Estimated by a model fitted to DFT

alpha-Al2O3 in R-3c, magnesium in place of one aluminum atom next to scandium replacing an aluminum atom by estimated HSE06 -> binding energy (positive if they attract) (between neutral defects) 0.24 eV